Calculated results with some random noise added

Crystal & Space group & System & Functional & Remark & Result \\
\hline
monoclinic HfO$_{2}$ & P2$_{1}$/c, No. 14 & defect pair of W on the Hf site and Sr on the Hf site (WHf–SrHf) & approximate HSE06 & some electrons of W_Hf(-3) may be the host's own & association energy (positive if bound) for E$_{F}$ at the CBM -1.04 eV \\
cubic Y2O3 & Ia-3 & interstitial O next to interstitial O & approximate HSE06 & O_i–O_i(-4) is lower with its parts further apart & association energy (positive if bound) for ($\mathrm{O_{i}}$–$\mathrm{O_{i}}$) (q = -4) from $\mathrm{O_{i}}$ (q = -2) + $\mathrm{O_{i}}$ (q = -2) -1.38 eV \\